Machine-learning estimates, not calculations

With ML-predicted HSE06, we obtain for an extra Cu atom between lattice sites adjacent to Nb on the Hf sublattice in monoclinic HfO2 in P21/c a binding energy (positive if they attract) (Fermi level at the host's own trapped hole's level) of -0.8 eV.
With surrogate HSE06, we obtain for the +2 state of Ni substituting C and migrating via a C vacancy in 3C-SiC a migration enthalpy of 4.77 eV.